| crystal | symmetry | functional | predicted band gap [eV] |
|---|---|---|---|
| Rh₄Th₈F₁₁ | P4̄2m, #111 | ML-r²SCAN | 0.0 |
| ZrPbS₃ | Pnma, #62 | ML-r²SCAN | 1.5 |
| ScN₃Ni₄ | Pm, #6 | ML-r²SCAN | 0.0 |
| Sr₂BaLi₃Te₃ | P6₃/mcm, #193 | ML-r2SCAN+rVV10 | 0.0 |